In19Ba18 (P-3m1) was studied in ML-r2SCAN+rVV10, where its formation energy from the elements equals -0.56 eV/atom.